# Values estimated by a neural network for known or invented materials

[ML-DFT (r2SCAN)] CaMgZn2Cd2O10 (space group P3m1): elastic constant (C44) = 31.0 GPa
[ML-DFT (r2SCAN)] Y3Rh4Al (space group No. 123): elastic constant (C44) = 41.3 GPa
[ML-DFT (r2SCAN)] Ta2W2FeB4 (space group No. 12): elastic constant (C44) = 226.1 GPa
[ML-DFT (r2SCAN)] Ti4ON4 (space group I4/m): elastic constant (C44) = 156.4 GPa